# Surrogate-model predictions for materials that may not exist (not first-principles results)

ML-r²SCAN gives tantalum oxyphosphate (Pna2$_1$) (T/K = 300) a phonon thermal conductivity of the isotopically pure crystal of 2.46 W m⁻¹ K⁻¹.
ML-r2SCAN+rVV10 gives NaDyCdTe$_3$ (Cmcm) a direction-averaged phonon thermal conductivity of the isotopically pure crystal at 300 K from the Boltzmann transport equation with r2SCAN of 0.82 W m⁻¹ K⁻¹.
ML-r²SCAN gives Cs$_4$Y$_2$GeI$_{12}$ (P3m1) (temperature: 300) a direction-averaged phonon thermal conductivity of the isotopically pure crystal at 300 K from the Boltzmann transport equation with r2SCAN of 0.240 W m⁻¹ K⁻¹.
ML-r2SCAN+rVV10 gives CaAlGeBiP$_4$ (P$\bar{1}$) (T/K = 300) a phonon thermal conductivity of the isotopically pure crystal of 2.62 W m⁻¹ K⁻¹.